These calculated values have been blurred a little, so none is exact.

The approximate r2SCAN prediction for the 3D migration barrier of Cr interstitial migration in zinc monoselenide (+2 charge state, unpaired electrons: 4) is 0.55 eV.
With the approximate r2SCAN functional, the Em in the (0 0 1) plane for Cu interstitial migration in bulk 2H-moly disulfide (+1 charge state) works out to 0.18 eV.
Q: What is the approximate HSE06 energy barrier for migration along [0 1 0] for Al interstitial migration in orthorhombic yttrium(III) fluoride (+3 charge state)? A: about 1.93 eV.
The approximate HSE06 value of the 3D migration barrier for Au interstitial migration in orthorhombic yttrium(III) fluoride (+3 charge state) is 2.26 eV.
System: Au migration by the interstitial mechanism in AlN (P63mc, wurtzite, charge -1); functional: approximate r2SCAN; Em in the (0 0 1) plane: about 0.21 eV.
Checked the approximate HSE06 energy barrier for migration along [0 0 1] for Ge interstitial migration in rutile titanium(IV) oxide (+4 charge state) (remark: The test that the top is a first-order saddle didn't settle) and got about 0.34 eV.
This section concerns Ni interstitial migration in gallium mononitride (+2 charge state, unpaired electrons: 2), whose Em in the (0 0 1) plane in approximate r2SCAN is about 1.3 eV.
Approximate r2SCAN puts the Em in the (0 0 1) plane for K interstitial migration in tetragonal tin(II) oxide (+1 charge state) at about 0.19 eV.
The 3D migration barrier for the Mg–vacancy pair moving on the Ni sublattice in fluorite-type nickel disilicide (remark: In r2SCAN the search met a form with two or more host atoms on other elements' sites, 2.6 eV under the path's top; The r2SCAN search in 96 sites also met a path whose top is at only about 3.5 eV), according to approximate r2SCAN, is about 4.0 eV.
For He migration by the interstitial mechanism in LiTaO3 (R3c, rhombohedral, charge 0), we find the approximate HSE06 3D migration barrier to be about 0.99 eV.
The approximate r2SCAN number for the energy barrier for migration along [0 1 0] of Br interstitial migration in θ-aluminum(III) oxide (-1 charge state) (remark: In r2SCAN a form with the displaced host atom further from the guest, or the host further rearranged, lies up to 0.5 eV below the lowest compact form) is about 1.55 eV.
In the case of Ag migration by the vacancy mechanism in NiSi (Pnma, orthorhombic, on Ni's site, paired with a vacancy of Ni), the 3D migration barrier from approximate r2SCAN is about 2.51 eV.
For a system consisting of As interstitial migration in corundum aluminum(III) oxide (+5 charge state) (remark: r2SCAN's barrier changed by +0.56 eV from the smaller supercell to the larger, so it may not be converged in the cell's size), the approximate r2SCAN 3D migration barrier is 4.23 eV.
